These calculated values have been blurred a little, so none is exact

With approximate DFT-HSE06, we obtain for the (B<sub>Si</sub>–F<sub>i</sub>) defect complex in α-quartz silicon dioxide in P3<sub>2</sub>21 (remark: B_Si–F_i(0) can rearrange into a lower defect; B_Si–F_i can rearrange into a lower defect; F_i can rearrange into a lower defect) a binding energy (positive if they attract) (B_Si(0) + F_i(0) → B_Si–F_i(0)) of 2.39 eV.